1. glassy TaGeSe (atomic ratio Ta:Ge:Se = 48:8:44): ML-r2SCAN+rVV10 (remark: a learned potential made the glass) gravimetric density 10.11 g/cm3